Calculated results with some random noise added

1. cubic diamond (C), B(C)-O(C) associate: approximate DFT-HSE06 (−/2−) CTL above the VBM 4.75 eV
2. zinc blende Si0.5Ge0.5 (F-43m), Sb(Si)-O(i) associate, atomically ordered alloy: approximate DFT-HSE06 (+/−) CTL above the VBM 1.51 eV
3. ordered Hf0.5Zr0.5O2 (Pc), Ga(Hf)-Ta(Hf) associate, atomically ordered alloy: approximate DFT-HSE06 (remark: some electrons of Ga_Hf–Ta_Hf(-4) may be the host's own; some electrons of Ga_Hf–Ta_Hf(-5) may be the host's own; Ga_Hf–Ta_Hf(-5) may not be converged; the host may rearrange around Ga_Hf–Ta_Hf(-5); the host may rearrange around Ga_Hf–Ta_Hf(-4)) (4−/5−) CTL above the VBM 5.36 eV
4. wurtzite AlN (P63mc), Mg on Al's site next to O on N's site: approximate DFT-HSE06 (remark: at or just beyond a band edge in HSE06) (0/2−) CTL above the VBM 5.48 eV